# Machine-learning estimates (not first-principles results)

Compound, Space group, Case, Theory, Remark, Result
Nb solute in hcp Co at 450 K, -, -, ML-r2SCAN, -, Gibbs free energy of grain boundary segregation -0.5 eV
Bi2CuSbO6, P21/c, "fluorine-for-oxygen substitution (F_O), growth conditions giving the lowest defect formation energy", ML-r2SCAN with HSE06 band edges, further charges may be stable, formation energy (E_F = E_g/2) 0.8 eV
ScAs3O6, P213, temperature: 300, ML-r2SCAN, -, "average lattice thermal conductivity κ_L at 300 K without isotope scattering (Boltzmann transport equation, r2SCAN) 0.9 W m⁻¹ K⁻¹"
"SiO2/HfO2 (amorphous, oxide dipole layer with Cs/Gd = 75/25)", -, -, ML-r2SCAN, a learned potential made the glass; this method failed a lab check; the HfO2 is largely crystalline, shift in threshold voltage -1.77 V
ZrOS, P213, -, ML-r2SCAN, -, B_0 144 GPa
glassy Si0.6Sr0.23Ta0.17OxNy (N/(N+O) = 0.38), -, -, an ML model of a learned potential, -, mass per unit volume 4.2 g/cc
GaN with an a-Pr0.5Ga0.5O0.91N0.39 overlayer, -, -, ML-r2SCAN with hybrid band edges, a learned potential made the glass; this method failed a lab check; 4f levels left out, CBO (insulator relative to the semiconductor) 0.8 eV
NF3·3HF, R-3, -, ML-r2SCAN, -, estimated bandgap 7.2 eV
amorphous Hf46Al21Ni19La14 oxide, -, -, ML-r2SCAN with HSE06's shift, a learned potential made the glass; this method failed a lab check, estimated Tauc optical gap 5.0 eV
HfV4C4, I4/m, (001) surface, ML-RPBE, -, O adsorption energy (RPBE) -1.4 eV
Mg4Al6O13, I-43m, -, ML-r2SCAN, -, "average lattice thermal conductivity κ_L at 300 K without isotope scattering (Boltzmann transport equation, r2SCAN) 18 W m⁻¹ K⁻¹"
h-BN monolayer/Ir (110) interface, -, -, ML-r2SCAN+rVV10 with HSE06 band edges, this method failed a lab check, n-type barrier height 2.4 eV
Zr2VC3, C2/m, (001) surface, ML-r2SCAN, -, γ_surf 2.5 J m-2
Sc3CoZn, Fmmm, (101) surface, ML-r2SCAN, -, work function Φ 3.4 eV
Cu12Ag6Pd2S7O37, C2/c, -, ML-r2SCAN+rVV10, -, heat of formation -1.0 eV per atom
KRbTlSb, Imm2, -, ML-r2SCAN+rVV10, -, m_e* 0.5 mₑ